A fitted model's guesses:

ML-r2SCAN with HSE06 band edges run on Zn2SnGeAs4 (I-4), Sn on Ge's site, in the growth that favours it most (remark: further charges may be stable) finished: defect formation enthalpy with the Fermi energy at midgap = 0.0 eV
ML-r2SCAN+rVV10 with HSE06 band edges run on MgBe6Hg2S9 (P21), interstitial S, in the growth that favours it most (remark: further charges may be stable) finished: defect formation enthalpy with the Fermi energy at midgap = 2.1 eV
ML-r2SCAN with HSE06 band edges run on GaHSSi (Pnma), magnesium substituting for gallium, in the growth limit that most favours this defect (remark: further charges may be stable) finished: defect formation enthalpy with the Fermi energy at midgap = 1.8 eV
ML-r2SCAN with HSE06 band edges run on O5SrZr2 (C2/c), oxygen self-interstitial, in the growth limit that most favours this defect (remark: further charges may be stable) finished: defect formation enthalpy with the Fermi energy at midgap = 1.4 eV
an ML model of the study of a defect (r2SCAN, against HSE06's band edges) run on α-Al4C4Si, rhodium interstitial (remark: further charges may be stable) finished: energy of formation of the defect with the Fermi energy at the gap centre, in the growth limit that favours it = 5.2 eV
an ML model of the study of a defect (r2SCAN, against HSE06's band edges) run on Y2ScNbO7 (Imma), Ru on Y's site (remark: further charges may be stable) finished: energy of formation of the defect with the Fermi energy at the gap centre, in the growth limit that favours it = 1.5 eV
an ML model of the study of a defect (r2SCAN+rVV10, against HSE06's band edges, with one trapped carrier's self-interaction removed) run on F2O2Sr2 (C2/m), hydrogen interstitial (remark: further charges may be stable) finished: energy of formation of the defect with the Fermi energy at the gap centre, in the growth limit that favours it = 0.7 eV
ML-r2SCAN with HSE06 band edges run on tristrontium silicate (Sr3SiO5) (P4/ncc), tantalum substituting for strontium, in the growth limit that most favours this defect (remark: further charges may be stable) finished: defect formation enthalpy with the Fermi energy at midgap = 0.8 eV
ML-r2SCAN with HSE06 band edges run on Cu2AlBS4 (I-4), Ca on Al's site, in the growth that favours it most (remark: further charges may be stable) finished: defect formation enthalpy with the Fermi energy at midgap = 1.3 eV
ML-r2SCAN with HSE06 band edges run on AlCuMg2Se4 (I-42m), aluminum on the copper site, in the growth limit that most favours this defect (remark: further charges may be stable) finished: defect formation enthalpy with the Fermi energy at midgap = 1.6 eV
ML-r2SCAN with HSE06 band edges run on magnesium metagermanate (MgGeO3) (R-3c), lithium substituting for magnesium, in the growth limit that most favours this defect (remark: further charges may be stable) finished: defect formation enthalpy with the Fermi energy at midgap = 0.6 eV
ML-r2SCAN with HSE06 band edges run on ZnSb2O6 (P42/mnm), N on O's site, in the growth that favours it most (remark: further charges may be stable) finished: defect formation enthalpy with the Fermi energy at midgap = 3.3 eV
ML-r2SCAN+rVV10 with HSE06 band edges run on Cd3SeTe2 (Cc), erbium substituting for cadmium, in the growth limit that most favours this defect (remark: further charges may be stable) finished: defect formation enthalpy with the Fermi energy at midgap = 0.9 eV
an ML model of the study of a defect (r2SCAN+rVV10, against HSE06's band edges) run on lead(II) selenide (PbSe) (Cmcm), hydrogen interstitial (remark: further charges may be stable) finished: energy of formation of the defect with the Fermi energy at the gap centre, in the growth limit that favours it = 1.4 eV
ML-r2SCAN with HSE06 band edges run on B4Ba2O11Sc2 (C2/c), rubidium substituting for barium, in the growth limit that most favours this defect (remark: further charges may be stable) finished: defect formation enthalpy with the Fermi energy at midgap = 0.0 eV
ML-r2SCAN with HSE06 band edges run on O12S4Sc2Sr (P-1), samarium substituting for scandium, in the growth limit that most favours this defect (remark: further charges may be stable) finished: defect formation enthalpy with the Fermi energy at midgap = 0.7 eV